- Zr-Ga-In compound Zr$_{3}$Ga$_{3}$In (C2/m): ML-r²SCAN root-mean-square Fermi velocity 3.05 ×10⁵ m/s
- Ca-In-Au compound Ca$_{3}$InAu$_{4}$ (P4/mmm): ML-r²SCAN root-mean-square Fermi velocity 7.58 ×10⁵ m/s